Machine-learning estimates, not calculations

| formula | space group | case | method | remark | result |
|---|---|---|---|---|---|
| Al2O3 | R-3c | Re migration by the vacancy mechanism, corundum, on Al's site, paired with a vacancy of Al, charge -2 | ML-r2SCAN | - | migration energy 2.87 eV |
| monoclinic HfO2 | - | nearest-neighbour configuration of the Cu_i defect and an extra N atom between lattice sites | ML-predicted HSE06 | shallow levels aren't counted | transition level for +3/+2 relative to the VBM 1.9 eV |